cubic Ra2SrTeO6 (Fm-3m, No. 225)
functional: ML-r2SCAN shifted to the HSE06 gap
onset of direct absorption at 10 per μm: 6.29 eV